At the ML model of a dielectric-dependent hybrid+SOC level, the PbSnO₃/PbZrO₃ heterojunction, strained to PbZrO₃ (001) (remark: this method failed a lab check) shows an electron barrier from the first layer into the second of 0.83 eV. According to ML-DFT (r2SCAN), OScSr (P2/c, No. 13) has a bulk modulus of 32.4 GPa. According to ML-r2SCAN+U, Mg2Al2CoPO10 (P-1) has a hole mass of 6.1 m_e. At the ML-DFT (r2SCAN) level, Cu₃Sb₈Sr₁₄ (P2/m, No. 10) shows a bulk modulus of 31.8 GPa. At the ML-DFT (r2SCAN) level, Mn₃Pd₁₂Pt (P4/mmm, No. 123) shows a plasma frequency of 4.98 eV. According to ML-r2SCAN+rVV10 with HSE06 band edges, PtTe₂(0001) [P3̄m1] on top of ZrGeTe₄(010) [Cmc2₁] (remark: this method failed a lab check) has an electron barrier of 0.43 eV. At the ML-r2SCAN+rVV10 level, Sn₀.₄₂Ga₀.₃₁Mg₀.₂₇Ox glass (remark: a learned potential made the glass) shows a formation energy of -2.09 eV/atom. According to ML-DFT (r2SCAN), the β-Ga₂O₃(2̄01)–Zr interface has an interface energy of -5.59 J/m².